| Crystal | Symmetry | Theory | Remark | Result |
|---|---|---|---|---|
| amorphous B38Sr37Si25 oxynitride with 24% N | - | ML-r²SCAN with HSE06's shift | a learned potential made the glass; this method failed a lab check | predicted Tauc gap 5.06 eV |
| Cu3(SeO3)2F2 | C2/m | ML-r²SCAN+rVV10 | - | formation energy -1.03 eV per atom |
| amorphous Si64Li23Zr13 oxynitride with 5% N | - | ML-r²SCAN+rVV10 | a learned potential made the glass | Young's modulus 78 GPa |
| In0.9375Ga0.0625As0.25P0.75/In0.1875Ga0.8125Sb on InP(110) | - | ML-HSE06+SOC | this method failed a lab check | hole barrier from the first layer into the second -1.23 eV |